Task: estimate the ML-r2SCAN+rVV10 result for NiGeSb4As2Rh6 (space group No. 6).
Answer: absorption cross section per unit volume of a small sphere in water from 700 to 1350 nm 4.61 μm²/μm³

Task: estimate the ML-r2SCAN meta-GGA result for CsLaSiO6 (space group P-31c).
Answer: mh* (∥ c) 6.1 m_e

Q: What does ML-r2SCAN meta-GGA give for olivine-type Ca2GeO4?
A: The mean vibrational frequency is 356 cm⁻¹.

Task: estimate the ML-r2SCAN+rVV10 shifted to the HSE06 gap result for ZnHg3Te4 (space group No. 31).
Answer: refractive index along the c axis at 589 nm 3.57

Task: estimate the ML-r2SCAN+U result for RbLiNpBr6 (space group No. 163).
Answer: estimated smallest direct gap 2.16 eV

Task: estimate the ML-r2SCAN+rVV10 shifted to the HSE06 gap result for AgAl5S8 (space group No. 81).
Answer: refractive index along the c axis at 589 nm 2.27

Task: estimate the ML-r2SCAN+rVV10 result for C14K4N4F6 (space group No. 2).
Answer: estimated hydrostatic deformation potential of the gap (dE_g/dlnV) 0.54 eV

Q: What does ML-r2SCAN meta-GGA give for Zr4Fe3 (space group No. 139)?
A: The elastic stiffness constant C13 is 73 GPa.